Estimates, from a fitted model

For each compound: ML-estimated band gap [electron volts]; ML-estimated Young's modulus [GPa]; ML-estimated volume per atom [Å^3]; ML-estimated Debye temperature θ_D [K]
CdRu2I2Br6: 1.49 20.9 30.3 125
CaLa2Ti2.85Hf0.15O10: 3.45 198 12.37 506
Gd3KSnAs6Se16: 1.32 37.2 26.6 183
Cs2SnBr0.58Cl5.42: 4.17 14.4 31.4 131
BaSiAg2Se4: 1.79 41.1 25.8 178
In0.98AgSn0.02O2: 2.76 91 14.58 292
Cd0.5In2.25Ag0.25Te3.6Se0.4: 0.86 37.2 33.7 163
BeSiAs2: 1.70 142 18.75 457